According to ML-r2SCAN+rVV10, a Tl(10-10) contact to single-layer ZrSe<sub>3</sub> has an unrelaxed separation energy per unit area of 0.79 J/m^2.

At the ML-r2SCAN+rVV10 level, a TiN(100) contact to single-layer HfSe<sub>2</sub> shows an unrelaxed separation energy per unit area of 0.90 J/m^2.

According to ML-r2SCAN+rVV10, a NiSi<sub>2</sub>(111) contact to single-layer BiOI has an unrelaxed separation energy per unit area of 0.28 J/m^2.

According to ML-r2SCAN+rVV10, a TaSe<sub>2</sub> contact to single-layer MoSe<sub>2</sub> has an unrelaxed separation energy per unit area of 0.32 J/m^2.